Estimates, from a fitted model

Just to confirm, the room-temperature ML-estimated direct gap of KTaS₆ is 1.90 electronvolts.

In what follows, the ML-estimated direct band gap of Fe₆B₂Os₆Rh₂O₂₇ is taken as 1.00 eV.